Values estimated by a neural network (not first-principles results).

According to ML-r2SCAN, a dilute Zr solute in Cr [Im-3m] has a dissolution energy from the elemental solute of 1.8 eV. At the ML-r2SCAN level, a crystalline Pd₃V/amorphous Al₂O₃ stack (remark: a learned potential made the glass; this method failed a lab check) shows an EWF of 4.8 eV. According to ML-HSE06, Zn₂GaO₂N [#36] has an electronic dielectric constant of 4.2. According to ML-r2SCAN+rVV10 with HSE06 band edges, R3̄ MgPdF₆(011̄2) grown on P3̄m1 SnSe₂(0001) has a valence band lineup (MgPdF₆ measured from SnSe₂) of -3.5 eV.